Bi4PbO6 (P4/mmm, tetragonal), neutral lead vacancy, Pb-rich regime by ML-r²SCAN -> formation enthalpy 2.14 eV